ML-r²SCAN predicts that the Cu–Ho antisite pair in CCuHo3 (Pm-3m) (charge: 0) has a formation energy of a close antisite pair of 2.98 eV.
ML-r²SCAN predicts that Sn and Ge on each other's sites in SnGeS2 (R3m) (charge: 0) has a formation energy of a close antisite pair of 0.05 eV.
ML-r²SCAN gives Pd and Pt on each other's sites in LaPdPtGa (F-43m) (charge: 0) a formation energy of a close antisite pair of -0.03 eV.
ML-r²SCAN gives the C–O antisite pair in CFK3O3 (R-3c) (charge: 0) a formation energy of a close antisite pair of 6.84 eV.
ML-r²SCAN+U gives the Mn–Fe antisite pair in FeMn7O12 (Im-3) (charge: 0) a formation energy of a close antisite pair of 0.46 eV.
ML-r²SCAN gives the Ra–Mg antisite pair in F4MgRa (Cmcm) (charge: 0) a formation energy of a close antisite pair of 3.93 eV.
ML-r²SCAN gives the Ca–Y antisite pair in CaO7Y4 (C2/c) (charge: 0) a formation energy of a close antisite pair of 0.50 eV.
ML-r²SCAN gives Ni and Sb on each other's sites in Ni4Sb3As (P-6m2) (charge: 0) a formation energy of a close antisite pair of 3.11 eV.
ML-r²SCAN predicts that the Ga–Rh antisite pair in GaMg2Rh (Fm-3m) (charge: 0) has a formation energy of a close antisite pair of 0.63 eV.
ML-r²SCAN predicts that the Cr–Rh antisite pair in Cr5P3Rh (P2_1/m) (charge: 0) has a formation energy of a close antisite pair of 0.72 eV.
ML-r²SCAN predicts that Ge and Ti on each other's sites in Ba2Ti4GePbO14 (P3221) (charge: 0) has a formation energy of a close antisite pair of 0.05 eV.
ML-r²SCAN predicts that the Ce–Si antisite pair in CeRu2Si2 (I4/mmm) (charge: 0) has a formation energy of a close antisite pair of 4.62 eV.